Neural-network predictions for known or invented materials (not calculations).

We ran ML-r2SCAN+rVV10 on amorphous Si55Hf24Al21 oxide (remark: a learned potential made the glass) and found that its Young's modulus is 85 GPa.
When amorphous B61Si34P5 oxide is calculated with ML-r2SCAN+rVV10 (remark: a learned potential made the glass), the Young's modulus is 35.0 GPa.
When amorphous Si96Zr4 oxynitride with 85% N is calculated with ML-r2SCAN+rVV10 (remark: a learned potential made the glass), the Young's modulus is 230 GPa.
We ran ML-r2SCAN+rVV10 on amorphous Bi55Ta26Hf10Zn9 oxide (remark: a learned potential made the glass) and found that its Young's modulus is 66 GPa.
When glassy Ga0.56Sn0.38Zn0.06O1.66 is calculated with ML-r2SCAN+rVV10 (remark: a learned potential made the glass), the Young's modulus is 127 GPa.
When amorphous Fe68B28Ni4 is calculated with ML-r²SCAN (remark: a learned potential made the glass; the modulus is about 15% above a fully relaxed glass's), the Young's modulus is 196 GPa.
When glassy Hf0.87Zr0.13OxNy (N/(N+O) = 0.41) is calculated with ML-r2SCAN+rVV10 (remark: a learned potential made the glass), the Young's modulus is 164 GPa.
When glassy In0.67Ge0.33O1.665 is calculated with ML-r2SCAN+rVV10 (remark: a learned potential made the glass), the Young's modulus is 97 GPa.
When glassy B51C20N29 (2.341 g/cm3) is calculated with ML-r2SCAN+rVV10 (remark: a learned potential made the glass), the Young's modulus is 247 GPa.
We ran ML-r2SCAN+rVV10 on amorphous Na46Ge32Co22 oxide (remark: a learned potential made the glass) and found that its Young's modulus is 51.2 GPa.
We ran ML-r2SCAN+rVV10 on glassy Al0.62Y0.23Hf0.15O1.575 (remark: a learned potential made the glass) and found that its Young's modulus is 137 GPa.
When amorphous Al53Hf47 oxynitride with 18% N is calculated with ML-r2SCAN+rVV10 (remark: a learned potential made the glass), the Young's modulus is 162 GPa.
When glassy La0.3Zr0.28Hf0.27Ti0.15O1.85 is calculated with ML-r2SCAN+rVV10 (remark: a learned potential made the glass), the Young's modulus is 114 GPa.
When amorphous B61Sr39 oxide is calculated with ML-r2SCAN+rVV10 (remark: a learned potential made the glass), the Young's modulus is 51.8 GPa.
When non-crystalline Fe67P27W6 is calculated with ML-r²SCAN (remark: a learned potential made the glass; the modulus is about 15% above a fully relaxed glass's), the Young's modulus is 155 GPa.
We ran ML-r2SCAN+rVV10 on glassy Zr0.36Si0.33Ta0.31O2.155 (remark: a learned potential made the glass) and found that its Young's modulus is 88 GPa.
When glassy As8S21Te71 is calculated with ML-r2SCAN+rVV10 (remark: a learned potential made the glass), the Young's modulus is 18.2 GPa.
When non-crystalline Au10Ca68Na22 is calculated with ML-r²SCAN (remark: a learned potential made the glass; the modulus is about 15% above a fully relaxed glass's), the Young's modulus is 18.3 GPa.
When glassy Zn0.68In0.21Y0.11O1.16 is calculated with ML-r2SCAN+rVV10 (remark: a learned potential made the glass), the Young's modulus is 97 GPa.
We ran ML-r²SCAN on non-crystalline Co41Cu12Fe29Nb18 (remark: a learned potential made the glass; the modulus is about 15% above a fully relaxed glass's) and found that its Young's modulus is 145 GPa.
When amorphous Ti/In-doped SiO2 (8 cation % Ti and 6 cation % In) is calculated with ML-r2SCAN+rVV10 (remark: a learned potential made the glass), the Young's modulus is 64 GPa.
We ran ML-r2SCAN+rVV10 on glassy Al0.71Sc0.29OxNy (N/(N+O) = 0.33) (remark: a learned potential made the glass) and found that its Young's modulus is 164 GPa.
We ran ML-r2SCAN+rVV10 on amorphous Ga35Sn34In31 oxide (remark: a learned potential made the glass) and found that its Young's modulus is 120 GPa.
When amorphous Sn48Al25Hf20Si7 oxynitride with 45% N is calculated with ML-r2SCAN+rVV10 (remark: a learned potential made the glass), the Young's modulus is 134 GPa.